Predictions of a model fitted to DFT for materials that may not exist (not calculations).

Crystal	Space group	Case	Method	Remark	Result
V2K4O5S2	#12	(201) face	ML-DFT-r2SCAN	-	surface energy 0.28 J/m2
GaIr2Nb2Sb	#122	oxygen at the antimony position, at the defect's most favorable μ limit	ML-r2SCAN with HSE06 band edges	further charges may be stable	formation energy with Fermi level in mid gap 5.62 eV
monolayer ZrS2 on Au(100)	-	-	ML-r2SCAN+rVV10	-	unrelaxed work of separation 0.73 J/m²
Cd2TlKFr2Br8	#12	-	ML-r2SCAN+rVV10	-	mean electron effective mass 0.60 m_e
Mo3Tc on amorphous Al2O3	-	-	ML-DFT-r2SCAN	a learned potential made the glass	unrelaxed work of separation 2.33 J/m²
ordered BeIn0.5Ga1.5Te1.5Se2S0.5	#2	300 K	ML-r2SCAN+rVV10	-	isotopically pure lattice thermal conductivity 5.0 W/(m K)
amorphous Ga75Al25 oxynitride with 23% N	-	-	ML-DFT-r2SCAN	a learned potential made the glass	formation energy -2.06 eV/atom
Pd (001) coating on C49-structured TiSi2 (001)	-	-	ML-r2SCAN+rVV10	this method failed a lab check	work of separation 4.74 J/m²